Properties predicted by machine learning for materials that may not exist (not calculations):

When Tb5OsGe3 (P63/mcm) is calculated with ML-r2SCAN (remark: 4f levels left out), the predicted band gap is 0.00 eV.

We ran ML-r2SCAN+rVV10 on FeCoSe3 (R3c, #161) and found that its predicted band gap is 0.00 eV.